At the ML-r2SCAN level, K₃RhO₃ in P1̄ shows a distance to the next conduction band of 0.07 eV.
At the ML-r2SCAN level, Mg₄BeZnP₂N₂ in P1̄ shows a distance to the next conduction band of 0.42 eV.
At the ML-r²SCAN+rVV10 level, FrZnH in Cmmm shows a distance to the next conduction band of 0.79 eV.
According to ML-r²SCAN+rVV10, Sr₂Ge₃O₈ in P1̄ has a distance to the next conduction band of 1.98 eV.
At the ML-r2SCAN level, GaHfSbO₆ in P4₂nm shows a distance to the next conduction band of 1.05 eV.
At the ML-r2SCAN level, Ba₃PN in P6₃/mmc shows a distance to the next conduction band of 0.09 eV.
According to ML-r2SCAN, Cs2BaNb2O7 in C2/m has a distance to the next conduction band of 0.12 eV.
At the ML-r2SCAN level, rubidium hexafluorotitanate(IV) (Rb₂TiF₆) in P4/ncc shows a distance to the next conduction band of 0.00 eV.